ML-DFT (r2SCAN) predicts that Co0.66B0.2Si0.14 glass (remark: a learned potential made the glass; the modulus is about 15% above a fully relaxed glass's) has a Young modulus of 193 GPa.
ML-r2SCAN+rVV10 predicts that amorphous Ga97B3 oxide (remark: a learned potential made the glass) has a Young modulus of 115 GPa.
ML-r2SCAN+rVV10 predicts that amorphous Se0.39Sn0.33As0.28 (remark: a learned potential made the glass) has a Young modulus of 27.5 GPa.
ML-r2SCAN+rVV10 gives amorphous S0.4As0.31Si0.29 (remark: a learned potential made the glass) a Young modulus of 20.0 GPa.
ML-r2SCAN+rVV10 gives amorphous Sn0.5Te0.46Al0.04Ox (remark: a learned potential made the glass) a Young modulus of 74 GPa.
ML-r2SCAN+rVV10 predicts that amorphous Ge93Bi7 oxide (remark: a learned potential made the glass) has a Young modulus of 41.3 GPa.
ML-r2SCAN+rVV10 predicts that amorphous Ge40As33Te27 (remark: a learned potential made the glass) has a Young modulus of 35.4 GPa.
ML-r2SCAN+rVV10 gives amorphous BCNH (atomic ratio B:C:N:H = 14:5:26:55, 1.897 g/cc) (remark: a learned potential made the glass) a Young modulus of 100 GPa.
ML-r2SCAN+rVV10 predicts that amorphous W68Ag20Zn12 oxide (remark: a learned potential made the glass) has a Young modulus of 40.5 GPa.
ML-r2SCAN+rVV10 gives amorphous Si64Pt28Ca8 oxide (remark: a learned potential made the glass) a Young modulus of 64 GPa.
ML-r2SCAN+rVV10 gives amorphous indium tin oxide (In0.84Sn0.16O1.58) (remark: a learned potential made the glass) a Young modulus of 112 GPa.
ML-r2SCAN+rVV10 gives amorphous C0.63H0.15Mg0.12O0.1 (2.606 g/cc) (remark: a learned potential made the glass) a Young modulus of 277 GPa.
ML-r2SCAN+rVV10 gives amorphous aluminum yttrium oxynitride (Al0.64Y0.36O0.766N0.49) (remark: a learned potential made the glass) a Young modulus of 142 GPa.
ML-r2SCAN+rVV10 predicts that amorphous Ge9Sb9Se82 (remark: a learned potential made the glass) has a Young modulus of 13.8 GPa.
ML-r2SCAN+rVV10 predicts that amorphous Si0.48P0.4H0.12 (2.130 g/cc) (remark: a learned potential made the glass) has a Young modulus of 73 GPa.
ML-DFT (r2SCAN) predicts that amorphous La64W36 (remark: a learned potential made the glass; the modulus is about 15% above a fully relaxed glass's) has a Young modulus of 38.4 GPa.
ML-DFT (r2SCAN) predicts that Fe0.72W0.12B0.1Co0.06 glass (remark: a learned potential made the glass; the modulus is about 15% above a fully relaxed glass's) has a Young modulus of 165 GPa.
ML-r2SCAN+rVV10 predicts that amorphous Zr0.68Al0.25B0.07Ox (remark: a learned potential made the glass) has a Young modulus of 138 GPa.
ML-r2SCAN+rVV10 gives amorphous La0.94Ca0.06Ox (remark: a learned potential made the glass) a Young modulus of 74 GPa.
ML-DFT (r2SCAN) gives Mo0.57W0.43 glass (remark: a learned potential made the glass; the modulus is about 15% above a fully relaxed glass's) a Young modulus of 196 GPa.
ML-DFT (r2SCAN) predicts that amorphous Fe56P34Ti10 (remark: a learned potential made the glass; the modulus is about 15% above a fully relaxed glass's) has a Young modulus of 155 GPa.
ML-r2SCAN+rVV10 predicts that amorphous magnesium yttrium oxynitride (Mg0.8Y0.2O0.609N0.328) (remark: a learned potential made the glass) has a Young modulus of 115 GPa.
ML-DFT (r2SCAN) predicts that amorphous Ta65B35 (remark: a learned potential made the glass; the modulus is about 15% above a fully relaxed glass's) has a Young modulus of 245 GPa.
ML-DFT (r2SCAN) gives amorphous Co0.44Si0.35B0.21 (remark: a learned potential made the glass; the modulus is about 15% above a fully relaxed glass's) a Young modulus of 192 GPa.